Surrogate-model predictions

surrogate HSE06 hybrid DFT run on c-elemental silicon, complex formed by an interstitial chlorine atom and substitutional bismuth finished: binding energy (energy released on pairing) for (Bi_Si-Cl_i)^•• from Bi_Si^• + Cl_i^• = -0.37 eV
ML-estimated HSE06 hybrid DFT run on 4H-carborundum, complex formed by an interstitial potassium atom and oxygen replacing carbon finished: binding energy (energy released on pairing) for Fermi level at the valence band maximum = -0.85 eV
ML-estimated HSE06 hybrid DFT run on monoclinic HfO2 (P21/c), Al on Hf's site next to interstitial Cu finished: binding energy (energy released on pairing) for Fermi level in the middle of the gap = 1.09 eV
estimated HSE06 hybrid DFT run on α-aluminum(III) oxide (R-3c, rhombohedral), complex formed by an interstitial nitrogen atom and gallium replacing aluminum finished: binding energy (energy released on pairing) for (Ga_Al-N_i)′′′ from Ga_Al′′ + N_i′ = -0.31 eV